Surrogate-model predictions for materials that may not exist:

BaMo₂TiC₂ (P6₃/mmc), neutral C vacancy (V_C) by ML-DFT-PBEsol → vacancy-induced change in total magnetic moment -0.002 μB